Rough figures, taken from calculations and perturbed at random.

The short answer is that the approximate r2SCAN+rVV10 with HSE06 band edges conduction-band offset (ZrS$_3$ minus C) for cubic C(110) covered by monoclinic ZrS$_3$(001) is about -3.4 eV.
Evaluating the trap level E$_t$ − E$_v$ (+2/0) for an O interstitial in hexagonal La$_2$O$_3$ (remark: the host may rearrange around O_i(+2)) with approximate PBE0 gives about 0.49 eV.
Turning to diffusion of Al-site Mn via Al vacancies in Al, the approximate r2SCAN meta-GGA activation energy of diffusion amounts to 1.9 eV.
Question: For Ga in place of Ge or Si at the interface of Si0.75Ge0.25 on Si(110) (1.19×10¹⁴ per cm²) (remark: the alloy is an ordered stand-in), what is the substitutional impurity energy in the first atomic plane of silicon, referenced to the principal interfacial site in approximate r2SCAN meta-GGA? Answer: 0.1 eV.
The value we adopt for the approximate HSE06 hybrid DFT pair binding energy for neutral pair from neutral constituents (energy cost of separating the pair) of a F dopant on an O site paired with a N dopant on an O site in InGaZnO$_4$ (P2/m, modeled as an ordered alloy) is 1.6 eV.
Method: approximate HSE06 hybrid DFT; property: pair binding energy for (Mg$_\text{Si}$-Sc$_\text{Si}$) (q = -1) from Mg$_\text{Si}$ (q = 0) + Sc$_\text{Si}$ (q = -1) (energy cost of separating the pair); structure: Mg on Si's site next to Sc on Si's site in 4H-SiC (P63mc); value: about 0.41 eV.
Density functional theory with approximate HSE06 hybrid DFT puts the metastable trap level E$_t$ − E$_v$ (+3/+2) for a C dopant on an O site paired with a Ti dopant on a Hf site in HfZrO$_4$ (Pc, modeled as an ordered alloy) at about 2.5 eV.
For reference, the approximate HSE06 hybrid DFT pair binding energy for neutral pair from neutral constituents (energy cost of separating the pair) for Sc on Hf's site next to Sr on Hf's site in HfZrO4 (Pc, an ordered alloy) is about 0.95 eV.
For interfacial Ge occupying Ga or In lattice sites in the In$_{0.5}$Ga$_{0.5}$P/GaAs(001) heterostructure (incorporated dose: 1.56x10^14 at/cm2), the interface segregation energy with respect to a bulk-like site in GaAs at the approximate r2SCAN meta-GGA level of theory is about -0.05 eV.
Approximate HSE06 hybrid DFT | a Hf dopant on an Al site paired with a Si dopant on an Al site in α-Al$_2$O$_3$ | trap level E$_t$ − E$_v$ (0/-2) | 7.0 eV
For diffusion of Ti-site Cr via Ti vacancies in hcp Ti, the approximate r2SCAN meta-GGA dopant–vacancy binding energy (positive for a bound pair) is 0.13 eV.
With exchange and correlation described by approximate HSE06 hybrid DFT, the pair binding energy for neutral pair from neutral constituents (energy cost of separating the pair) for a Mg dopant on a Hf site paired with a Sn dopant on a Hf site in monoclinic HfO$_2$ (P2$_1$/c) is about -0.39 eV.
